formula & symmetry & case & theory & result \\
\hline
Pd12InBi3(1 1 0) & No. 123 & - & ML-RPBE & *CO adsorption energy ΔE from RPBE -1.36 eV \\
BaMgFeIr4Ru2 & Imma & (011) surface & ML-DFT (r2SCAN) & electron work function 2.89 eV \\
Sr3Al2O6 & P1 & - & ML-DFT (PBEsol) & estimated E_gap 3.32 eV \\
V3Cr4Mn & No. 123 & - & ML-DFT (r2SCAN) & plasma frequency ωp 4.41 eV \\